formula & symmetry & theory & shear modulus G [GPa] \\
\hline
AgCuSb2Se4 & C2/c & ML-r2SCAN+rVV10 & 14 \\